ML-r2SCAN+rVV10 gives C15H21Bi2As [P-1] an electron density-of-states effective mass of 3.3 m_0.